Machine-learning estimates, not calculations

[ML-estimated HSE06] alpha-quartz SiO2 (space group P3221), complex of Y substituting for Si and C substituting for Si at nearest-neighbour separation: binding energy with the Fermi level at the conduction band's bottom = 0.75 eV